These calculated values have been blurred a little, so none is exact

θ-Al2O3 [C2/m], Hf on Al's site next to Hf on Al's site | approximate HSE06 (remark: the host may rearrange around Hf_Al–Hf_Al(-2)) | binding energy (energy released on pairing) for Hf_{Al}¹⁻ + Hf_{Al}¹⁻ → (Hf_{Al}-Hf_{Al})²⁻: 0.21 eV
monoclinic HfO2 [P21/c], vacancy of O next to a vacancy of O | approximate HSE06 | binding energy (energy released on pairing) for V_{O}²⁻ + V_{O}¹⁻ → (V_{O}-V_{O})³⁻: 0.75 eV
3C-SiC [F-43m], diffusion of interstitial K, q = +1, unpaired electrons: 2 | approximate r2SCAN (remark: If the spin changes on the way, to 0 unpaired electrons, the barrier in r2SCAN could be as low as 1.42 eV; If the spin changes on the way, to 0 unpaired electrons, the barrier in HSE06 could be as low as 1.24 eV) | ΔEm for 3D migration: 1.54 eV
Si [Fd-3m], Pt migration by the interstitial mechanism, diamond-cubic, charge 0 | approximate r2SCAN | ΔEm for 3D migration: 0.15 eV